| Formula | Space group | Theory | me* [m0] |
|---|---|---|---|
| KSbTe3O12 | P2 | ML-DFT (r2SCAN) | 0.5 |
| ordered NiHf0.5Zr0.5S3 | R3 | ML-r²SCAN+rVV10 | 1.6 |
| Al2H3F3 | R32 | ML-DFT (r2SCAN) | 0.7 |
| Hf15TaO32 | P1 | ML-DFT (r2SCAN) | 7 |
| Na2Au2P2S6 | C2 | ML-DFT (r2SCAN) | 0.5 |
| C9H6Cl3O7Tb | P3m1 | ML-r²SCAN+rVV10 | 5 |
| TlAgTi2V2O10 | Pna21 | ML-r²SCAN+U | 5 |
| Be3AlN3 | R3m | ML-DFT (r2SCAN) | 0.5 |
| In5Si2Ge3Se5 | R32 | ML-r²SCAN+rVV10 | 0.15 |
| Na(NH3)2Br | C2/c | ML-r²SCAN+rVV10 | 0.4 |
| Fe4H3O2N2I | P21 | ML-r²SCAN+rVV10 | 10 |
| Ba2Cl3F | C2/m | ML-r²SCAN+rVV10 | 0.7 |